Formula  Symmetry  System  Functional  Remark  Result
BrCu4Se3  I-43m  -  ML-r2SCAN+D4  -  B0 69 GPa
Ca-terminated CaTiO3 (010) (orthorhombic perovskite type) with an In (101) overlayer  -  -  ML-r2SCAN+rVV10  this method failed a lab check  work of separation (WoS) 0.67 J/m^2
glassy AlO0.614N0.59  -  -  ML-r2SCAN with HSE06's shift  a learned potential made the glass; this method failed a lab check  estimated optical gap E_opt from Tauc extrapolation 4.13 eV
Au3Ru/HfSiO4  -  -  ML-r2SCAN  a learned potential made the glass; this method failed a lab check  effective work function (EWF) 5.05 eV
AgMgGaSe3  C2221  -  ML-r2SCAN  -  electronic contribution to the dielectric constant from r2SCAN 6.14
F5NaRh  P-3m1  -  ML-HSE06  -  estimated energy gap 2.23 eV
Os4P12Th  Im-3  temperature: 300  ML-r2SCAN  -  isotope-pure κph at T = 300 K, averaged over directions (BTE, r2SCAN) 13.5 W m⁻¹ K⁻¹
P4/mmm MnGa(001) on P63/mmc BN(0001)  -  -  ML-r2SCAN+rVV10  this method failed a lab check  work of interfacial separation 0.47 J/m^2
ordered AlSe0.75S0.25  P63mc  -  ML-r2SCAN+rVV10  -  hole effective mass 0.59 mₑ
bilayer NbS3  -  -  ML-r2SCAN+rVV10  this method failed a lab check  interlayer separation energy 0.337 J/m^2
Cu4MgSb2Ti  P4/mmm  -  ML-r2SCAN  -  B0 102 GPa
Ca3LaP3  P63/mmc  (21-30) surface  ML-r2SCAN  -  surface energy γ 0.86 J/m^2
amorphous Sb30As11Al59  -  -  ML-r2SCAN with HSE06's shift  a learned potential made the glass; this method failed a lab check  estimated optical gap E_opt from Tauc extrapolation 1.43 eV
CrFe/HfO2  -  -  ML-r2SCAN  a learned potential made the glass  work of separation W_sep without relaxation 2.89 J/m^2
NPtSr2Te  P4/mmm  -  ML-r2SCAN  -  B0 64 GPa
Re  P63/mmc  dilute-limit Cu incorporation  ML-r2SCAN  -  impurity solution energy relative to its pure element 0.74 eV
CdN2W(10-14) slab  P63/mmc  -  ML-r2SCAN  -  surface energy γ 1.19 J/m^2
amorphous Al73Hf15Y12 oxide  -  -  ML-r2SCAN+rVV10  a learned potential made the glass  formation energy E_f -3.40 eV atom⁻¹
RuO2 (101) (rutile type) with a Co (0001) overlayer  -  -  ML-r2SCAN+rVV10  this method failed a lab check  work of separation (WoS) 2.82 J/m^2
AgAlP  P2  -  ML-r2SCAN+rVV10, without spin-orbit coupling, over all directions  -  CBM effective mass 0.36 mₑ
Fm-3m Au(110) on P4mm BaTiO3(110)  -  -  ML-r2SCAN+rVV10 with HSE06 band edges  this method failed a lab check  n-type Schottky barrier height 0.50 eV
GaGeMn2(102) slab  P4/mmm  -  ML-r2SCAN  -  workfunction 4.36 eV
glassy As16Sb10Te19S55  -  -  ML-r2SCAN+D3  a learned potential made the glass  energy of formation -0.02 eV atom⁻¹
Ga2H2K3O6Rb  Pnma  -  ML-r2SCAN  -  hole effective mass 23.0 mₑ
largely disordered W3Ba/HfO2  -  -  ML-r2SCAN  a learned potential made the glass; this method failed a lab check  effective work function (EWF) 3.34 eV
monoclinic HfSe3 (001) grown on orthorhombic RuAs2 (010)  -  -  ML-r2SCAN+rVV10 with HSE06 band edges  -  band offset VBM(HfSe3) − VBM(RuAs2) 0.25 eV
HgI4Rb2  P21/m  -  ML-r2SCAN and r2SCAN+rVV10  -  optical permittivity ε_opt 3.66
interface of Mg0.3125Zn0.6875Se with AlP0.125As0.875 on GaP(110)  -  -  ML-HSE06 + SOC  this method failed a lab check  band offset VBM(Zn0.6875Mg0.3125Se) − VBM(AlAs0.875P0.125) -0.67 eV
SnO2-terminated BaSnO3 (001) (cubic perovskite type) with an Al (111) overlayer  -  -  ML-r2SCAN+rVV10 with HSE06 band edges  -  n-type Schottky barrier height -0.53 eV
BaCY2  Pbam  -  ML-r2SCAN  -  formation energy per atom -0.17 eV atom⁻¹
CaS2Sc3Se2(111) slab  P4/mmm  -  ML-r2SCAN  -  surface energy γ 0.58 J/m^2
BiGd3O6(110) slab  Cmc21  -  ML-r2SCAN+rVV10  -  ionization potential 4.80 eV